According to ML-r2SCAN+rVV10, tetragonal CuAu(101) deposited on cubic Ge(100) (remark: this method failed a lab check) has an ideal work of separation (W_sep) of 2.0 J m-2. According to ML-r2SCAN+rVV10, cubic PrHg(110) deposited on cubic AlAs(110) (remark: this method failed a lab check) has an ideal work of separation (W_sep) of 1.6 J m-2.